Estimated by a model fitted to DFT

| crystal | space group | case | functional | E_B (neutral) [eV] |
|---|---|---|---|---|
| zinc-blende SiGe | F-43m | Ga on Ge's site next to S on Si's site, an ordered alloy | surrogate HSE06 | 1.55 |